Estimates, from a fitted model

Columns: ML-estimated energy gap [eV]; ML-estimated Debye temperature θ_D [K]
K3GdAs2Se8 = 1.64 159
Ga4HfPb4S12 [P-421c, #114] = 2.17 216
EuTi0.38Nb0.62O3 = 0.74 472
Sr0.79Ca0.21CuO2 [P4/mmm, #123] = 1.22 430
Y0.91Dy0.09VO4 = 3.73 465
Ge0.22Sn0.78S = 1.27 225
Mn2As2Se5 = 1.48 194
Rb3Ta2AsSe11 = 1.53 151
CaCu3Zr2.8Hf1.2O12 [Im-3, #204] = 2.10 528
ZnTe0.01Se0.99 = 2.63 277
Gd2MnZn0.95Cu0.05O6 = 2.08 414
KIn2Cu0.8Ag0.2Se4 = 1.44 180
CeH3Ir3O6 = 1.48 303
Te4Ga3 = 1.12 190
Cs2K3P2Au = 1.27 153
Y2V2IO9 = 3.12 387
Ba0.92NaAg0.08SbS3 = 2.27 209
PrLaSeSO = 2.47 265
Sn2SbSe1.32S0.68I3 = 1.54 142
Pd3Sb6Se10I = 0.98 171
MgAl2Se4 = 3.46 265
Ta12WO33 = 3.92 391
Sr3Sb0.95As0.05N = 1.13 297
LiCr4GaPbSe9 = 0.83 241
Li2Al2GeS6 = 3.83 345
Rb3N = 1.06 103
barium tetrathiophosphate = 3.44 247
Zn3Si0.4Ge0.6O = 1.32 293
Cs2Mg(SeO3)2 = 5.31 263
InAs0.23Sb0.77 = 0.13 213
GeZrO3 [Pnma, #62] = 3.27 408
KDySiSe4 = 2.63 187